Neural-network predictions for known or invented materials (not simulated directly):

With ML-DFT (r2SCAN), we obtain for Sr2CuRuO6 (space group P4/mmm) an absolute value of the spin polarization at E_F of 2 %.
Calculations on cubic Cr6Hf6SiTe3 (space group Pa-3) with ML-DFT (r2SCAN) yield an absolute value of the spin polarization at E_F of 3 %.
With ML-DFT (r2SCAN), we obtain for orthorhombic AuCa6Fe6 (space group Immm) an absolute value of the spin polarization at E_F of 19 %.
With ML-DFT (r2SCAN), we obtain for hexagonal Bi2Mg6Ni (space group P-62m) an absolute value of the spin polarization at E_F of 4 %.
With ML-DFT (r2SCAN), we obtain for tetragonal Eu2InO4 (space group I4/mmm) an absolute value of the spin polarization at E_F of 89 %.
With ML-r2SCAN+rVV10, we obtain for tetragonal Bi5Br3CrCu4Se4 (space group P-4m2) an absolute value of the spin polarization at E_F of 45 %.
Calculations on cubic AgNi4S8 (space group F-43m) with ML-DFT (r2SCAN) yield an absolute value of the spin polarization at E_F of 43 %.
Calculations on orthorhombic Gd7Ir2Se2 (space group Imm2) with ML-DFT (r2SCAN) yield an absolute value of the spin polarization at E_F of 2 %.